Estimates for ideal, clean interfaces

Task: estimate the surrogate r2SCAN+rVV10 result for F-43m GaAs(110) on P63/mmc SrAgP(10-10).
Answer: work per unit area to separate the interface into two free surfaces 0.55 J/m2

Q: What does surrogate r2SCAN+rVV10 give for Pm-3m ScPd3(110) on P63/mmc Ti(10-11)?
A: The work per unit area to separate the interface into two free surfaces is 4.5 J/m2.

Task: estimate the surrogate r2SCAN+rVV10 result for Ti3O(0001) (P-31c)/zinc telluride (111)B (F-43m) (remark: this method failed a lab check: work of separation).
Answer: work per unit area to separate the interface into two free surfaces 2.38 J/m2

Q: What does surrogate r2SCAN+rVV10 give for YPt3(110) (Pm-3m)/palladium ditelluride (0001) (P-3m1)?
A: The work per unit area to separate the interface into two free surfaces is 2.35 J/m2.

Task: estimate the surrogate r2SCAN+rVV10 result for tungsten disulfide (0001) (P63/mmc)/Al5C3N(0001) (P63/mmc).
Answer: work per unit area to separate the interface into two free surfaces 0.65 J/m2

Q: What does surrogate r2SCAN+rVV10 give for molybdenum(111) (Im-3m)/rhodium monotelluride (10-10) (P63/mmc)?
A: The work per unit area to separate the interface into two free surfaces is 2.79 J/m2.

Task: estimate the surrogate r2SCAN+rVV10 result for P213 FeSi(100) on P63mc AlN(0001)A.
Answer: work per unit area to separate the interface into two free surfaces 2.6 J/m2

Task: estimate the surrogate r2SCAN+rVV10 result for copper cadmium tin sulfide (001) (I-42m)/sodium chloride (100) (Fm-3m).
Answer: work per unit area to separate the interface into two free surfaces 0.35 J/m2

Q: What does surrogate r2SCAN+rVV10 give for Cmcm CaAg(001) on P-3m1 Ag2F(10-10)?
A: The work per unit area to separate the interface into two free surfaces is 3.08 J/m2.

Task: estimate the surrogate r2SCAN+rVV10 result for tantalum disilicide (10-10) (P6422)/RbHoSe2(10-14) (R-3m) (remark: this method failed a lab check: work of separation).
Answer: work per unit area to separate the interface into two free surfaces 1.21 J/m2

Task: estimate the surrogate r2SCAN+rVV10 result for indium antimonide (100) (F-43m)/magnesium antimonate (100) (P42/mnm).
Answer: work per unit area to separate the interface into two free surfaces 0.77 J/m2

Q: What does surrogate r2SCAN+rVV10 give for Ti2Se(010) (Pnnm)/erbium oxyselenide (0001) (P-3m1) (remark: this method failed a lab check: work of separation)?
A: The work per unit area to separate the interface into two free surfaces is 1.86 J/m2.

Task: estimate the surrogate r2SCAN+rVV10 result for ruthenium dioxide (100) (P42/mnm)/nickel monosilicide (001) (Pnma).
Answer: work per unit area to separate the interface into two free surfaces 2.58 J/m2

Task: estimate the surrogate r2SCAN+rVV10 result for the yttrium diboride (10−11)–palladium(001) interface (remark: this method has passed no lab check, and failed one on pairs that react).
Answer: reversible work per unit area to separate the interface into two free surfaces 3.83 J/m2

Q: What does surrogate r2SCAN+rVV10 give for Pa-3 RuSe2(100) on Pa-3 PtAs2(100)?
A: The work per unit area to separate the interface into two free surfaces is 2 J/m2.

Q: What does surrogate r2SCAN+rVV10 give for lanthanum tristannide (100) (Pm-3m)/yttrium tetraboride (001) (P4/mbm)?
A: The work per unit area to separate the interface into two free surfaces is 2.73 J/m2.

Task: estimate the surrogate r2SCAN+rVV10 result for Pm-3m TmIn3(110) on Pbcn W2C(111).
Answer: work per unit area to separate the interface into two free surfaces 3.29 J/m2

Q: What does surrogate r2SCAN+rVV10 give for SiGe(110) (F-43m)/ruthenium monosilicide (110) (P213)?
A: The work per unit area to separate the interface into two free surfaces is 2.84 J/m2.

Task: estimate the surrogate r2SCAN+rVV10 result for Pm-3m NdCd(111) on I4/mmm Pt2Si(101).
Answer: work per unit area to separate the interface into two free surfaces 3.05 J/m2

Q: What does surrogate r2SCAN+rVV10 give for the rutile-type germanium dioxide (101)–lanthanum(001) interface (remark: this method failed a lab check: a work of adhesion's change between two substrates)?
A: The reversible work per unit area to separate the interface into two free surfaces is 3.83 J/m2.

Q: What does surrogate r2SCAN+rVV10 give for Co2FeAl(111) (Fm-3m)/tantalum(111) (Im-3m)?
A: The work per unit area to separate the interface into two free surfaces is 5.23 J/m2.

Q: What does surrogate r2SCAN+rVV10 give for YGe3(001) (Cmcm)/platinum ditelluride (0001) (P-3m1)?
A: The work per unit area to separate the interface into two free surfaces is 0.91 J/m2.

Q: What does surrogate r2SCAN+rVV10 give for P-6m2 NbN(10-12) on C2/c Ba2ZnO3(001) (remark: this method failed a lab check: work of separation)?
A: The work per unit area to separate the interface into two free surfaces is 2.38 J/m2.

Task: estimate the surrogate r2SCAN+rVV10 result for V2B3(010) (Cmcm)/ThNi2(0001) (P6/mmm).
Answer: work per unit area to separate the interface into two free surfaces 5.53 J/m2

Task: estimate the surrogate r2SCAN+rVV10 result for P6/mmm ThNi2(10-10) on Cmcm ScSi(010).
Answer: work per unit area to separate the interface into two free surfaces 4.08 J/m2

Task: estimate the surrogate r2SCAN+rVV10 result for titanium digermanide (111) (Fddd)/tantalum oxynitride (111) (P21/c) (remark: this method failed a lab check: work of separation).
Answer: work per unit area to separate the interface into two free surfaces 1.02 J/m2

Task: estimate the surrogate r2SCAN+rVV10 result for I4/m Zr5Te4(110) on Pm-3m RuAl(110).
Answer: work per unit area to separate the interface into two free surfaces 1.98 J/m2

Q: What does surrogate r2SCAN+rVV10 give for copper(110) (Fm-3m)/tantalum oxynitride (100) (P21/c) (remark: this method failed a lab check: work of separation)?
A: The work per unit area to separate the interface into two free surfaces is 1.29 J/m2.

Q: What does surrogate r2SCAN+rVV10 give for PaAs(100) (Fm-3m)/AuSn(10-11) (P63/mmc)?
A: The work per unit area to separate the interface into two free surfaces is 1.62 J/m2.

Q: What does surrogate r2SCAN+rVV10 give for Pm-3m TiRe(100) on P63/mmc Mo2GaC(0001)?
A: The work per unit area to separate the interface into two free surfaces is 5.93 J/m2.

Q: What does surrogate r2SCAN+rVV10 give for technetium(0001) (P63/mmc)/SmSI(0001) (R-3m) (remark: this method failed a lab check: work of separation)?
A: The work per unit area to separate the interface into two free surfaces is 0.56 J/m2.

Task: estimate the surrogate r2SCAN+rVV10 result for dinickel silicide (100) (Pnma)/dimolybdenum carbide (101) (Pbcn).
Answer: work per unit area to separate the interface into two free surfaces 4.5 J/m2